Surrogate-model predictions

Formula, Space group, Case, Functional, Result
"Hf0.5Zr0.5O2 in hafnia's polar orthorhombic form, with Hf and Zr in alternate (001) planes", -, Ga_Hf-F_i pair, estimated HSE06, binding energy for all-neutral constituents 1.23 eV
monoclinic HfO2, P21/c, Li on Hf's site next to interstitial Cu, ML-predicted HSE06, binding energy (positive if they attract) (Li_Hf(-1) + Cu_i(+2) → Li_Hf–Cu_i(+1)) 1.82 eV
monoclinic ZrO2, P21/c, Te-on-O substitution and W occupying one Zr site on neighbouring sites, ML-predicted HSE06, Fermi-level-dependent binding energy at the conduction band's bottom 1.21 eV
bixbyite Sc2O3, -, aluminum at a scandium site paired with a C_O substitution, ML-estimated HSE06, complex binding energy for total charge -2 0.49 eV
diamond cubic elemental silicon, Fd-3m, defect pair of Cu in an interstitial position and vanadium in an interstitial position, ML-HSE06, "binding energy (neutral pair from neutral constituents, positive = bound) 0.93 eV"
alpha-Al2O3, R-3c, substitutional S on the O site with Ge at a site normally held by Al as its nearest neighbour, surrogate HSE06, binding energy of the pair in charge state +1 0.55 eV
diamond-cubic Ge, -, "hydrogen atom at an interstitial site beside an extra, interstitial carbon atom", estimated HSE06, fixed-charge binding energy for C_i(-1) + H_i(+1) → C_i–H_i(0) 2.3 eV
β-Si3N4, -, one H atom in an interstitial position adjacent to a single C interstitial, ML-HSE06, binding energy in the neutral charge state 3.2 eV
wurtzite GaN, P63mc, La_Ga-Y_Ga complex, estimated HSE06, binding energy (positive if they attract) (La_Ga(0) + Y_Ga(0) → La_Ga–Y_Ga(0)) -0.05 eV
2H-WSe2, P63/mmc, Ta at a site normally held by W directly beside a single Li atom replacing W, ML-predicted HSE06, binding energy (positive if they attract) (Li_W(+1) + Ta_W(-1) + h⁺ → Li_W–Ta_W(+1)) 0.79 eV
litharge-type SnO, -, substitutional Sr on the Sn site with a single Be atom replacing Sn as its nearest neighbour, estimated HSE06, binding energy (positive if they attract) (Be_Sn(-2) + Sr_Sn(0) → Be_Sn–Sr_Sn(-2)) 0.33 eV
wurtzite AlN, -, Ni atom at an interstitial site beside Hf replacing an Al atom, ML-estimated HSE06, binding energy associated with Hf_Al(+1) + Ni_i(+1) → Hf_Al–Ni_i(+2) -0.45 eV
"SiGe, ordered as zinc blende (the real alloy is random)", -, In_Si substitutional defect next to O at a site normally held by Ge, ML-HSE06, pair binding energy for a Fermi level at mid-gap 1.41 eV
bulk 2H-MoS2, -, F on the S sublattice paired with the Na_i defect at nearest-neighbour distance, ML-HSE06, binding energy with the Fermi level at mid-gap 0.1 eV
4H-SiC, -, 1NN complex of the S-on-Si substitution with Cl occupying one C site, surrogate HSE06, association energy for Cl_C(0) + S_Si(0) → Cl_C–S_Si(0) 2.29 eV
α-quartz SiO2, -, extra Li atom between lattice sites with an interstitial Be atom as its nearest neighbour, ML-estimated HSE06, neutral complex dissociation energy 0.65 eV
rutile SnO2, P42/mnm, F on O's site next to Mg on Sn's site, ML-estimated HSE06, fixed-charge binding energy for F_O(+1) + Mg_Sn(-2) → F_O–Mg_Sn(-1) 1.47 eV
β-Ga2O3, -, complex of one Ag atom in place of a host Ga atom and the Lu_Ga substitutional defect at nearest-neighbour separation, ML-predicted HSE06, fixed-charge binding energy for Ag_Ga(-1) + Lu_Ga(0) → Ag_Ga–Lu_Ga(-1) 0.13 eV
bulk 2H-WS2, -, Sr substituting for W beside Nb replacing a W atom, ML-estimated HSE06, binding energy at E_F = the conduction band's bottom -1.04 eV
zinc-blende ZnS, F-43m, substitutional copper on the zinc sublattice paired with a nitrogen atom at an interstitial site, estimated HSE06, energy released by the reaction Cu_Zn(-1) + N_i(0) → Cu_Zn–N_i(-1) 0.44 eV
zinc-blende AlAs, -, F occupying one As site as a nearest neighbour of a single Li atom replacing Al, ML-estimated HSE06, binding energy for all-neutral constituents 3.52 eV
zinc-blende GaAs, -, Al_Ga substitutional defect paired with the H interstitial at nearest-neighbour distance, ML-HSE06, binding energy associated with Al_Ga(0) + H_i(-1) → Al_Ga–H_i(-1) 0.24 eV
MgO, Fm-3m, As_O-P_O pair, ML-estimated HSE06, reaction energy gain for As_O(+2) + P_O(+1) → As_O–P_O(+3) 2.17 eV
wurtzite ZnO, -, In on Zn's site next to interstitial Cr, estimated HSE06, binding energy (positive if they attract) (between neutral defects) 0.13 eV